ML estimates for known or invented materials.

compound	space group	system	method	remark	result
barium iridium hydride (Ba2IrH5)	No. 107	-	ML-DFT-r2SCAN	-	hole effective mass 1.61 m₀
amorphous Si84Ni13La3 oxide	-	-	ML-DFT-HSE06	a learned potential made the glass	predicted electronic band gap taking tail states into account 5.62 eV
Sc3Rh2Al9	Immm	Al and Rh on each other's sites, charge: 0	ML-DFT-r2SCAN	-	E_f (close antisite pair) 0.92 eV
calcium manganese tin oxide (CaMnSnO4)	No. 62	-	ML-r2SCAN+U	-	hole effective mass 7.4 m₀